Estimates for ideal, clean interfaces

With surrogate r2SCAN+rVV10, we obtain for Ag2SiO3(001) covered by FeNi3(100) (remark: this method failed a lab check: work of separation) a separation work of 1.9 J/m2.
With surrogate r2SCAN+rVV10, we obtain for Ni(110) covered by W2C(010) a separation work of 4.5 J/m2.
With surrogate r2SCAN+rVV10, we obtain for ScTe(10-11) covered by TiAlN2(001) [rock salt (100)] a separation work of 1.4 J/m2.
With surrogate r2SCAN+rVV10, we obtain for R-3m MoB2(10-14) on P-6m2 ZrTe(10-10) a separation work of 1 J/m2.
With surrogate r2SCAN+rVV10, we obtain for ScVO4(101) covered by Nb(100) (remark: this method failed a lab check: work of separation) a separation work of 2.4 J/m2.
Calculations on PtGe(101) covered by FeCo(110) with surrogate r2SCAN+rVV10 yield a separation work of 3.4 J/m2.
Calculations on Co2Si(001) covered by ThTe(100) with surrogate r2SCAN+rVV10 yield a separation work of 4.3 J/m2.
With surrogate r2SCAN+rVV10, we obtain for a Ba(110)/calcium hexaboride-structured YB6(111) stack (remark: this method has passed no lab check, and failed one on pairs that react) an ideal work of separation (W_sep) of 1.3 J/m2.
With surrogate r2SCAN+rVV10, we obtain for Pnma Mg2SiO4(100) on P-3m1 Sm2O2S(01-11) a separation work of 1 J/m2.
With surrogate r2SCAN+rVV10, we obtain for F-43m DyNiSb(110) on I-42d CuGaSe2(110) a separation work of 1.3 J/m2.
With surrogate r2SCAN+rVV10, we obtain for RbF(100) covered by CaGa2As2(10-14) a separation work of 0.5 J/m2.
With surrogate r2SCAN+rVV10, we obtain for CdZnTe2(001) [zincblende (100)] covered by Ba2PdF6(100) a separation work of 0.9 J/m2.
With surrogate r2SCAN+rVV10, we obtain for hexagonal MoTe2(0001) covered by Nb2GaC(0001) (remark: this method failed a lab check: work of separation) a separation work of 1.9 J/m2.
Calculations on CaH2(001) covered by Ac(111) with surrogate r2SCAN+rVV10 (remark: this method failed a lab check: work of separation) yield a separation work of 1 J/m2.
With surrogate r2SCAN+rVV10, we obtain for BaSnO3(110) covered by Ti3Se4(10-10) (remark: this method failed a lab check: work of separation) a separation work of 2 J/m2.
With surrogate r2SCAN+rVV10, we obtain for Pt(001) on NiSi2(110) (fluorite structure) (remark: this method has passed no lab check, and failed one on pairs that react) an ideal work of separation (W_sep) of 4.4 J/m2.